Estimates, from a fitted model

Columns: ML-estimated thermal conductivity [W/(m K)]; ML-estimated formation enthalpy [eV/atom]; ML-estimated Hill shear modulus [GPa]; ML-estimated volume per atom [Å³]
CsHg₄Ga₅Se₁₂, 0.64 -0.62 16.9 26.9
AlAgSeO (P4/nmm), 1.31 -1.45 29.7 16.48
ordered Rb₀.₅Na₀.₅F (C2/c, #15), 2.28 -2.92 18.6 17.42
CsLaS₃O₈, 1.59 -2.10 15.6 16.34
Sr₄GdIn₃O₁₀ (Cm, #8), 1.67 -2.70 48.9 15.16
RbMg₃Cl₇, 1.27 -2.23 11.6 24.8
TmSrSb (F4̄3m, #216), 4.09 -0.94 29.8 31.4
SmMnSbSe₂O₃, 1.97 -1.88 29.3 17.76
Zn2SiGeAs4, 7.5 -0.23 42.8 22.0
LuMgZn₄, 34.5 -0.32 45.4 17.79
Pd₀.₂I₀.₈Se₂, 1.16 -0.05 8.5 31.0
SrNaBi, 1.49 -0.83 19.2 33.2
In₂.₁₆Al₁.₈₄Se₃, 1.06 -0.68 19.2 25.9
BiSCl₀.₁₇I₀.₈₃, 0.66 -0.44 12.7 29.3
K₆Mg₁₅Cd₂Sn₁₀, 1.35 -0.31 17.5 29.0
Fe₀.₈₅Ru₀.₁₅Co₂Si, 45.9 -0.38 90 11.27
Mo₇C₃, 24.6 -0.13 145 12.39
KAg2H3, 1.95 -0.01 13.3 15.24
SrFBaBiSe₃, 0.67 -1.95 22.8 27.7
P₃Pt, 23.0 -0.57 92 16.63
TmPbGe, 16.8 -0.58 32.1 23.8
Tb2O, 8.5 -2.10 50.0 20.0
Sr4La3ErO10, 1.12 -3.46 53 16.70
MgTiS₃, 1.89 -1.51 35.0 18.94